Estimated by a model fitted to DFT

rutile TiO2 [P42/mnm], P on the Ti sublattice in the first coordination shell of the Be interstitial; ML-HSE06 (remark: shallow levels aren't counted); transition level above valence band (+3/+1) 2.88 eV
β-Si3N4, Sn on Si's site next to Zr on Si's site; ML-HSE06 (remark: shallow levels aren't counted); thermodynamic 0/-2 level above the valence band 3.99 eV
bixbyite In2O3, one Ga atom in place of a host In atom and Ag on the In sublattice on neighbouring sites; ML-predicted HSE06 (remark: shallow levels aren't counted); transition level above valence band (+1/0) 0.61 eV
hafnon (HfSiO4), V_Hf defect immediately neighbouring Ga occupying one Hf site; estimated HSE06 (remark: shallow levels aren't counted); energy of the +2/+1 transition above the valence band top 0.29 eV
HfZrO4 [Pc], Cd replacing a Zr atom next to Ga replacing a Hf atom, an ordered alloy; ML-predicted HSE06 (remark: shallow levels aren't counted); -2/-3 thermodynamic level (from VBM) 1.45 eV
bulk hexagonal BN, Be at a site normally held by B adjacent to the O_i defect; ML-estimated HSE06 (remark: shallow levels aren't counted); transition level above valence band (-1/-3) 4.23 eV
β-Ga2O3, Zn substituting for Ga and I substituting for O on neighbouring sites; surrogate HSE06 (remark: shallow levels aren't counted); thermodynamic charge transition level (+2/+1) from the valence band 1.07 eV
α-Al2O3, beryllium at an aluminum site paired with a molybdenum atom occupying an aluminum site; ML-predicted HSE06 (remark: shallow levels aren't counted); transition level above valence band (-2/-3) 8.01 eV
α-CaF2, first-neighbour pair formed by one C atom in place of a host F atom and the B_Ca substitutional defect; ML-HSE06 (remark: shallow levels aren't counted); +2/+1 charge-state transition energy above the VBM 4.49 eV
wurtzite GaN, 1NN complex of the C_Ga substitutional defect with interstitial C; ML-predicted HSE06 (remark: shallow levels aren't counted); (+2/+1) level measured from the valence band maximum 1.22 eV
monoclinic HfO2, Lu_Hf-O_i pair; ML-HSE06 (remark: shallow levels aren't counted); transition level for -1/-3 relative to the VBM 2.7 eV
monoclinic ZrO2, nearest-neighbour configuration of substitutional Re on the Zr site and one P atom in place of a host Zr atom; ML-predicted HSE06 (remark: shallow levels aren't counted); +1/0 thermodynamic level (from VBM) 4.05 eV
bixbyite Y2O3, complex of Mo on the Y site and a W atom occupying an Y site; ML-estimated HSE06 (remark: shallow levels aren't counted); E(+2/+1) − E_VBM 3.61 eV
rock-salt MgO, B_Mg-C_O complex; ML-estimated HSE06 (remark: shallow levels aren't counted); transition level above valence band (+1/0) 2.83 eV
4H-SiC, interstitial Li atom paired with a single Al atom replacing C at nearest-neighbour distance; surrogate HSE06 (remark: shallow levels aren't counted); transition level above valence band (+2/+1) 0.41 eV
wurtzite ZnO [P63mc], Be_i-Cr_i pair; ML-estimated HSE06 (remark: shallow levels aren't counted); (+2/+1) level measured from the valence band maximum 2.46 eV